Values estimated by a neural network for known or invented materials

1. P21/c GeS2(001) on Fd-3m MgSc2S4(110): ML-r2SCAN+rVV10 with HSE06 band edges hole barrier from GeS2 into MgSc2S4 -0.7 eV
2. tetragonal BaHI (001)/rhombohedral Ba3Nb2O8 (0001) heterointerface: ML-r2SCAN+rVV10 with HSE06 band edges hole barrier from BaHI into Ba3Nb2O8 -0.3 eV
3. rhombohedral Ba3As2O8 (0001)/rhombohedral InSe (0001) heterointerface, fit 2: ML-r2SCAN+rVV10 with HSE06 band edges hole barrier from Ba3As2O8 into InSe -0.3 eV
4. tetragonal SrTiN2 (001)/rhombohedral RbYS2 (11-20) heterointerface: ML-r2SCAN+rVV10 with HSE06 band edges hole barrier from SrTiN2 into RbYS2 1.1 eV